Surrogate-model predictions

ML-r²SCAN+rVV10 predicts that a tetragonal Ti5Te4 (110)/tetragonal SrGa4 (103) junction has a separation work of 0.92 J/m2.